Estimates for ideal, clean interfaces

estimated r²SCAN+rVV10 predicts that an orthorhombic TiSi(210)/cubic ErSb(100) junction has a work of separation of 1.39 J/m².